{"compound": "Nb3Au2 on Ge(111)", "method": "ML-r2SCAN with HSE06 band edges", "remark": "this method failed a lab check", "hole Schottky barrier [eV]": 0.08}
{"compound": "V2AlC in contact with Ga2AsSb(110)", "method": "ML-r2SCAN with HSE06 band edges", "remark": "this method failed a lab check", "hole Schottky barrier [eV]": 0.44}
{"compound": "Er2Pt on GaN(0001)", "method": "ML-r2SCAN with HSE06 band edges", "remark": "this method failed a lab check; 4f levels left out", "hole Schottky barrier [eV]": 2.34}
{"compound": "Ta3B4 on AlN(0001)", "method": "ML-r2SCAN with HSE06 band edges", "remark": "this method failed a lab check", "hole Schottky barrier [eV]": 2.80}
{"compound": "TaC in contact with ZnO(0001)", "method": "ML-r2SCAN with HSE06 band edges", "remark": "this method failed a lab check", "hole Schottky barrier [eV]": 3.05}
{"compound": "Ti3Ga on ZnO(000-1)", "method": "ML-r2SCAN with HSE06 band edges", "remark": "this method failed a lab check", "hole Schottky barrier [eV]": 2.61}
{"compound": "Co2Si in contact with AlGaN2(10-10)", "method": "ML-r2SCAN with HSE06 band edges", "remark": "this method failed a lab check", "hole Schottky barrier [eV]": 2.41}
{"compound": "TiS in contact with InAlAs2(001)", "method": "ML-r2SCAN with HSE06 band edges", "remark": "this method failed a lab check", "hole Schottky barrier [eV]": 0.72}
{"compound": "YSi on BeTe(001)", "method": "ML-r2SCAN with HSE06 band edges", "remark": "this method failed a lab check", "hole Schottky barrier [eV]": 1.04}
{"compound": "MoIr3 in contact with AlGaN2(10-10)", "method": "ML-r2SCAN with HSE06 band edges", "remark": "this method failed a lab check", "hole Schottky barrier [eV]": 2.16}
{"compound": "PtAl2 in contact with Si(001)", "method": "ML-r2SCAN with HSE06 band edges", "remark": "this method failed a lab check", "hole Schottky barrier [eV]": 0.47}
{"compound": "Mg2Cu in contact with Ga2AsSb(001)", "method": "ML-r2SCAN with HSE06 band edges", "remark": "this method failed a lab check", "hole Schottky barrier [eV]": 0.44}